Surrogate-model predictions

| compound | symmetry | system | method | migration barrier [eV] |
|---|---|---|---|---|
| bcc Mo | - | diffusion of Mo-site Zn via Mo vacancies | estimated DFT-r2SCAN | 1.53 |
| tetragonal ZrO₂ | - | migration of the Ta interstitial, 3+ charge state | surrogate DFT-HSE06 | 1.94 |
| zinc blende GaSb | - | migration of the Hf interstitial, 2+ charge state | ML-estimated DFT-r2SCAN | 1.42 |
| tetragonal SrTiO₃ | - | migration of the P interstitial, 1+ charge state | ML-estimated DFT-r2SCAN | 1.26 |
| Si2N2O | Cmc21 | Zn migration by the interstitial mechanism, orthorhombic, charge +1 | estimated DFT-HSE06 | 0.45 |
| NiSi | Pnma | O migration by the vacancy mechanism, orthorhombic, on Ni's site, paired with a vacancy of Ni | ML-predicted DFT-r2SCAN | 1.96 |
| zinc blende CdTe | - | migration of the W interstitial, 1+ charge state | ML-DFT-HSE06 | 0.87 |
| α-quartz SiO₂ | - | migration of the Sb interstitial, 5+ charge state | surrogate DFT-r2SCAN | 1.68 |
| zinc blende ZnS | - | migration of the Ru interstitial, 2+ charge state | surrogate DFT-HSE06 | 1.3 |
| TiN | Fm-3m | Si migration by the vacancy mechanism, rock-salt, on N's site, paired with a vacancy of N | surrogate DFT-r2SCAN | 4.03 |
| TiO2 | P42/mnm | F migration by the vacancy mechanism, rutile, on O's site, paired with a vacancy of O, charge +1 | estimated DFT-HSE06 | 2.13 |
| corundum Al₂O₃ | - | migration of the Sb interstitial, 1+ charge state | ML-DFT-r2SCAN | 2.19 |
| wurtzite AlN | - | migration of the P interstitial, 1+ charge state | ML-estimated DFT-HSE06 | 1.29 |
| zinc blende ZnTe | - | migration of the Co interstitial, 1+ charge state | ML-estimated DFT-r2SCAN | 0.54 |
| bixbyite Sc₂O₃ | - | diffusion of Sc-site Sb via Sc vacancies, 1- charge state | ML-DFT-HSE06 | 2.94 |
| zinc blende GaAs | - | migration of the C interstitial, 2- charge state | ML-estimated DFT-r2SCAN | 1.04 |
| wurtzite BeO | - | migration of the C interstitial, 4+ charge state | surrogate DFT-HSE06 | 2.69 |
| CaF2 | Fm-3m | Mo migration by the interstitial mechanism, fluorite-type, charge +2 | ML-DFT-HSE06 | 2.04 |
| 4H-SiC | - | migration of the In interstitial, 3+ charge state | ML-DFT-HSE06 | 2.32 |
| α-quartz GeO₂ | - | migration of the Co interstitial, 3+ charge state | estimated DFT-r2SCAN | 0.44 |
| zinc blende GaP | - | migration of the Au interstitial, 1- charge state | ML-predicted DFT-HSE06 | 0.67 |
| diamond-cubic Ge | - | migration of the K interstitial, 1+ charge state | ML-DFT-r2SCAN | 1.31 |
| zinc blende ZnSe | - | migration of the Ru interstitial, 4+ charge state | surrogate DFT-r2SCAN | 1.42 |
| bixbyite Y₂O₃ | - | diffusion of O-site Se via O vacancies, 2+ charge state | ML-estimated DFT-r2SCAN | 2.08 |
| tetragonal SnO | - | migration of the Be interstitial, neutral charge state | ML-predicted DFT-r2SCAN | 0.83 |
| wurtzite GaN | - | migration of the Mn interstitial, 3+ charge state | surrogate DFT-r2SCAN | 1.38 |
| diamond-cubic C | - | migration of the O interstitial, 2- charge state | estimated DFT-r2SCAN | 2.37 |
| fluorite-type CoSi₂ | - | diffusion of Si-site W via Si vacancies | ML-predicted DFT-r2SCAN | 2.25 |
| bixbyite In₂O₃ | - | migration of the N interstitial, 1- charge state | surrogate DFT-HSE06 | 1.89 |
| rhombohedral YOF | - | migration of the S interstitial, 2+ charge state | ML-estimated DFT-HSE06 | 1.46 |
| hcp Co | - | diffusion of Co-site Ni via Co vacancies | surrogate DFT-r2SCAN | 0.81 |
| orthorhombic YF₃ | - | migration of the B interstitial, 1+ charge state | estimated DFT-r2SCAN | 0.93 |